Estimates for ideal, clean interfaces

fcc Al (110)/rhombohedral B (11-20) interface / estimated r2SCAN+rVV10 (remark: this method failed a lab check: work of separation) / work per unit area to separate the interface into two free surfaces 2.8 J m⁻²
cubic Ta3Al2C (110)/β-Mn-type Mo3Al2C (110) interface / estimated r2SCAN+rVV10 / work per unit area to separate the interface into two free surfaces 5.8 J m⁻²
Fm-3m LaSb(100) on Fm-3m TiC(100) / estimated r2SCAN+rVV10 / work per unit area to separate the interface into two free surfaces 1.1 J m⁻²
P6/mmm TiB2(10-12) on Fm-3m Rb2SnCl6(100) / estimated r2SCAN+rVV10 (remark: this method failed a lab check: work of separation) / work per unit area to separate the interface into two free surfaces 1.4 J m⁻²
tetragonal Dy2O2Te (103)/cubic InAs (110) interface / estimated r2SCAN+rVV10 / work per unit area to separate the interface into two free surfaces 0.6 J m⁻²
I4/mcm Ta2Si(112) on Pm-3m TiTc(111) / estimated r2SCAN+rVV10 / work per unit area to separate the interface into two free surfaces 5 J m⁻²
trigonal Te (10-10)/SiC (110) (F-43m) interface / estimated r2SCAN+rVV10 / work per unit area to separate the interface into two free surfaces 1.3 J m⁻²
cubic LuPd (110)/TiSi2 (111) (Fddd) interface / estimated r2SCAN+rVV10 / work per unit area to separate the interface into two free surfaces 2.8 J m⁻²